GeSb2O6 in C2/m, no. 12, (001) face, from the bulk band edges | ML-HSE06 hybrid DFT | ionization energy 6.33 eV
Dy2Cu(SO4)2(OsO3)2 in P-1, no. 2, (001) face, from the bulk band edges | ML-r2SCAN meta-GGA (remark: 4f levels left out) | ionization energy 6.37 eV
spinel CdRh2O4, (100) face, from the bulk band edges | ML-HSE06 hybrid DFT | ionization energy 5.37 eV
Sr3Al2N4 in C2/c, no. 15, (110) face, from the bulk band edges | ML-HSE06 hybrid DFT | ionization energy 2.67 eV
Cs3CdCl5 in I4/mcm, no. 140, (101) face, from the bulk band edges | ML-HSE06 hybrid DFT | ionization energy 7.28 eV
ordered Ba0.8Ca0.2F2 in I4/m, no. 87, (001) face, from the bulk band edges | ML-HSE06 hybrid DFT | ionization energy 7.97 eV
CoFeF5 in P-1, no. 2, (-212) face, from the bulk band edges | ML-r²SCAN+U | ionization energy 7.80 eV
Ca2Fe(SiO4)2·4H2O in P-1, no. 2, (011) face, from the bulk band edges | ML-r²SCAN+U | ionization energy 5.15 eV
Rb2HgO2 in I4/mmm, no. 139, (107) face, from the bulk band edges | ML-HSE06 hybrid DFT | ionization energy 4.54 eV
ordered SrTe0.5Se0.5 in R3m, no. 160, (11-20) face, from the bulk band edges | ML-r²SCAN+rVV10 | ionization energy 4.55 eV
RuMg in P213, (201) surface, from the bulk band edges | ML-HSE06 hybrid DFT | ionization energy 4.39 eV
Cs6Rb3Cu10Ag5O12 in P-1, no. 2, (2-11) face, from the bulk band edges | ML-r²SCAN+U | ionization energy 3.38 eV
SiP2O7 in P63/m, no. 176, (10-10) face, from the bulk band edges | ML-HSE06 hybrid DFT | ionization energy 11.98 eV
SbAs6Se9S in Aem2, no. 39, (110) face, from the bulk band edges | ML-HSE06 hybrid DFT | ionization energy 5.56 eV
RaBi2F8 in C2/m, no. 12, (110) face, from the bulk band edges | ML-HSE06 hybrid DFT | ionization energy 7.62 eV
TiSi2O6 in C2/c, (11-1) surface, from the bulk band edges | ML-HSE06 hybrid DFT | ionization energy 9.65 eV
Ca2Y5I9O32 in P-1, (1-21) surface, from the bulk band edges | ML-HSE06 hybrid DFT | ionization energy 7.33 eV
Cu4O3 in I41/amd, no. 141, (100) face, from the bulk band edges | ML-r2SCAN meta-GGA | ionization energy 5.26 eV
LiTaO2 in P63/mmc, no. 194, (10-12) face, from the bulk band edges | ML-r2SCAN meta-GGA | ionization energy 4.44 eV
RbSrVF6 in Imma, (031) surface, from the bulk band edges | ML-HSE06 hybrid DFT | ionization energy 6.19 eV
YCrS3 in R-3, no. 148, (0001) face, from the bulk band edges | ML-HSE06 hybrid DFT | ionization energy 7.48 eV
Ca(BH4)2 in Fddd, no. 70, (111) face, from the bulk band edges | ML-r2SCAN meta-GGA | ionization energy 7.83 eV
ordered RbBa0.5Sr0.5PS4 in P21, no. 4, (010) face, from the bulk band edges | ML-r²SCAN+rVV10 | ionization energy 5.18 eV
Tm4Ta2NiTe10O32 in P21/c, no. 14, (211) face, from the bulk band edges | ML-HSE06 hybrid DFT (remark: 4f levels left out) | ionization energy 7.03 eV
Rb2FeCl4 in Pnma, (010) surface, from the bulk band edges | ML-r²SCAN+U+rVV10 | ionization energy 5.62 eV
ZrGaTaO6 in P42nm, no. 102, (100) face, from the bulk band edges | ML-HSE06 hybrid DFT | ionization energy 8.86 eV
Li2SiF6 in P42/mnm, no. 136, (100) face, from the bulk band edges | ML-HSE06 hybrid DFT | ionization energy 11.12 eV
Na3CuF6 in Pmn21, (110) surface, from the bulk band edges | ML-r2SCAN meta-GGA | ionization energy 7.56 eV
KTlO in C2/m, no. 12, (10-1) face, from the bulk band edges | ML-HSE06 hybrid DFT | ionization energy 3.80 eV
Li3Ca3AlP4 in P63mc, no. 186, (11-20) face, from the bulk band edges | ML-HSE06 hybrid DFT | ionization energy 3.20 eV
Lu2GeO5 in P21/c, (100) surface, from the bulk band edges | ML-r2SCAN meta-GGA | ionization energy 6.47 eV
Na6MnTe4 in P63mc, (10-10) surface, from the bulk band edges | ML-HSE06 hybrid DFT | ionization energy 4.13 eV